Output of a DFT surrogate for possibly hypothetical materials (not simulated directly)

* PbC3O4N (Pbca): ML-r2SCAN Debye temperature 252 K